# Learned estimates of DFT results for possibly hypothetical materials

ML-DFT (r2SCAN) predicts that a-Si25.2Sr8.1Ta5.4O39.8N21.4 (remark: a learned potential made the glass) has an estimated gap with tail states of 2.76 eV.